Properties predicted by machine learning for possibly hypothetical materials (not simulated directly)

crystal  space group  method  lead of parallel spins over the best other order [meV per magnetic atom]
BCoCrGaSe<sub>6</sub>  C2  ML-r²SCAN+rVV10  -5
Cr<sub>3</sub>Ge<sub>8</sub>Si<sub>4</sub>Te<sub>6</sub>  I4/mmm  ML-r²SCAN+rVV10  -39